Machine-learning estimates, not calculations

Within estimated r²SCAN+rVV10, the rhombohedral CrCl3(0001)/6H SiC(0001)B interface is found to have an ideal work of separation of 0.5 J m-2. Within estimated r²SCAN+rVV10, Fm-3m TaC(100) on P63/mmc AuSn(0001) is found to have an ideal work of separation of 1.64 J m-2. Within estimated r²SCAN+rVV10, the orthorhombic BaCl2(001)/cubic K2O(111) interface is found to have an ideal work of separation of 0.82 J m-2. Within estimated r²SCAN+rVV10, the orthorhombic Fe3C(010)/face-centered cubic Rh(110) interface is found to have an ideal work of separation of 5.11 J m-2.